Machine-learning estimates for known or invented materials:

At the ML-r²SCAN+rVV10 level, the monolayer MoSi₂N₄/Hf(0001) interface shows a unrelaxed work of separation of 0.38 J/m².
According to ML-r²SCAN+rVV10, the monolayer GeS/In(101) interface has a unrelaxed work of separation of 0.49 J/m².
At the ML-r²SCAN+rVV10 level, the monolayer GaSe/Cd(0001) interface shows a unrelaxed work of separation of 0.34 J/m².
At the ML-r²SCAN+rVV10 level, monolayer GaSe on NiAl(110) shows a unrelaxed work of separation of 0.32 J/m².